# Predictions of a model fitted to DFT for real and hypothetical materials

ML-HSE06+SOC run on In0.875Ga0.125As/Hg0.25Cd0.75S0.125Se0.875 interface, (110) orientation, at the in-plane lattice constant of GaSb (remark: this method failed a lab check) finished: hole barrier from the first layer into the second = 0.67 eV
ML-hybrid DFT (HSE06) run on ordered Gd2W2.25Mo0.75O12 in R3, No. 146 finished: static dielectric constant = 6.39
an ML model of a dielectric-dependent hybrid+SOC run on BaZrO3/Ba0.5Pb0.5HfO3 interface, (001) orientation, at the in-plane lattice constant of SrZr0.75Ti0.25O3 (remark: this method failed a lab check) finished: electron barrier from the first layer into the second = -0.33 eV
an ML model of the study of adsorption in HSE06 (starting from r2SCAN+rVV10's structures) run on MnCo10Ga9 in Cm, (010) surface finished: adsorption energy of CO by HSE06 = -2.03 eV
ML-DFT (r2SCAN) run on LiGdF2O in Pnma, (001) surface finished: ionization potential = 5.97 eV
ML-DFT (r2SCAN) run on Zr6CuSr5 in Immm finished: predicted band gap = 0.00 eV
ML-r2SCAN+rVV10 run on Rb3VO3Se in P21/m, No. 11 finished: hole mass = 9.6 m_e
ML-r2SCAN on a learned potential's paths run on CuTe in P63mc, No. 186, Te diffusion via vacancies, ion charge: -2, path: the easiest finished: migration barrier = 0.76 eV